Q: What does ML-r²SCAN+rVV10 give for amorphous Al0.47Ca0.3Si0.23OxNy (N/(N+O) = 0.18) (remark: a learned potential made the glass)?
A: The formation energy is -2.9 eV atom⁻¹.